# Approximate values from a learned model for real and hypothetical materials (not simulated directly)

monoclinic AgAsO₃ (space group No. 12), at 300 K | ML-DFT-r2SCAN | frequency below which heat is carried (90%) 358 cm-1
monoclinic CsRbSrMgNi₂F₁₂ (space group No. 8), at 300 K | ML-r2SCAN+U | frequency below which heat is carried (90%) 250 cm-1